Estimates, from a fitted model

# ML-estimated band gap [eV]
Bi2LuS4Br, 1.40
HgB4O7, 5.21
PrI0.85N0.15O, 3.81
In2Se2S, 1.89
Cu1.001Al4.376Ga0.01Te8.613, 1.36
Ba0.7Sr0.3TiSi2O7, 3.93
Rb1.97Ag0.03Cr2O7, 2.06
KGe2BiO6, 3.52
Al0.96Sb0.04P, 2.24
MgH2WO5, 4.56
Co0.92Fe0.08SiN2, 2.20
La5Bi2O9Cl3, 3.29
LiH2Br3O9, 5.26
Fe0.8Co1.2O3, 1.35
Ru2Lu2O7, 0.69
Cd0.5Al2.25Ag0.25Te3.25S0.75, 2.08
In0.134Ir0.536Se2, 0.99
CdCaSeO [P6_3mc, no. 186], 2.73
AlGaS1.94O0.06Se [Cmc2_1, no. 36], 3.15
Na0.01Li1.99MnP2O7, 5.81
Ho2SrS4, 2.96
SbO2H, 3.43
Zn0.85Mn0.15As2O4, 3.21
MoSeO6, 3.01